ML-DFT-r2SCAN gives the (011) surface of W4Se3 (Imm2) an adsorption energy of H by r2SCAN of -0.29 eV. ML-RPBE gives tetragonal Ni₃₄Zn₁₂N₁₁(001) surface (P4/mmm) an adsorption energy of H by RPBE of -0.21 eV. ML-DFT-r2SCAN predicts that orthorhombic KTi₃Si₃As₃(102) surface (Fmmm) has an adsorption energy of H by r2SCAN of -0.47 eV. an ML model of the study of adsorption in HSE06 (starting from r2SCAN's structures) predicts that the (210) surface of HgAl2SiAs4 (P2221) has an adsorption energy of H by HSE06 of -0.04 eV. ML-DFT-r2SCAN predicts that trigonal Pd₂Y₃Se(0001) surface (P-3m1) has an adsorption energy of NH3 by r2SCAN of -1.06 eV. ML-BEEF-vdW, on RPBE's structures predicts that monoclinic SrV₃O₈(10-1) surface (C2/m) has an adsorption energy of H by BEEF-vdW of -0.59 eV. an ML model of the study of adsorption in HSE06 (starting from r2SCAN's structures) predicts that monoclinic Ca₇MnGeC₃N₃(010) surface (C2/c) has an adsorption energy of F by HSE06 of -2.59 eV. ML-RPBE predicts that trigonal Hf₂Rh₃Ga(0001) surface (P-3m1) has an adsorption energy of CO by RPBE of -1.04 eV. ML-RPBE gives trigonal Sc₂TiFe₃(01-11) surface (P-3m1) an adsorption energy of H by RPBE of -0.74 eV. ML-RPBE gives tetragonal PrYMg₂Ge₂(112) surface (I4mm) an adsorption energy of N by RPBE of -0.95 eV. an ML model of the study of adsorption in HSE06+D4 (starting from r2SCAN's structures) predicts that the (201) surface of Zr4C5 (Pbam) has an adsorption energy of OH by HSE06+D4 of -2.09 eV. an ML model of the study of adsorption in HSE06+D4 (starting from r2SCAN's structures) predicts that tetragonal W₂AlGe₃(001) surface (P4mm) has an adsorption energy of H by HSE06+D4 of -0.69 eV. ML-RPBE predicts that cubic BaP(100) surface (Fm-3m) has an adsorption energy of OH by RPBE of -0.44 eV. ML-RPBE predicts that tetragonal ordered NbW₀.₂₅Mo₀.₇₅(001) surface (P4/mmm) has an adsorption energy of C by RPBE of 0.78 eV. ML-RPBE predicts that trigonal Bi₁₆BC₇(11-21) surface (P3m1) has an adsorption energy of H by RPBE of -0.07 eV. ML-RPBE gives the (101) surface of PrPdSn (Pnma) an adsorption energy of O by RPBE of -1.19 eV. ML-DFT-r2SCAN predicts that the (111) surface of Ba2YbNbO6 (Fm-3m) has an adsorption energy of CO by r2SCAN of -1.14 eV. ML-RPBE predicts that orthorhombic Sr₇Cu₁₆SnO₂₄(100) surface (Pmm2) has an adsorption energy of OH by RPBE of 0.13 eV. ML-DFT-r2SCAN gives monoclinic Ca₈Mg₂Ga(131) surface (C2/m) an adsorption energy of Cl by r2SCAN of -3.28 eV. ML-RPBE predicts that the (0001) facet of rhombohedral CaTe (calcium telluride) (R-3m) has an adsorption energy of N by RPBE of 1.82 eV. ML-RPBE gives monoclinic Nd₂LuV₂Sb₃O₁₄(10-1) surface (Pm) an adsorption energy of COOH by RPBE of -0.15 eV. an ML model of the study of adsorption in HSE06 (starting from r2SCAN's structures) gives orthorhombic Mg₄C(010) surface (Cmce) an adsorption energy of N by HSE06 of -0.66 eV. ML-DFT-r2SCAN gives brannerite PuTi₂O₆(221) surface an adsorption energy of N by r2SCAN of 2.35 eV. ML-RPBE predicts that orthorhombic V₁₂RuGa₃(011) surface (Pmmm) has an adsorption energy of O by RPBE of -2.50 eV.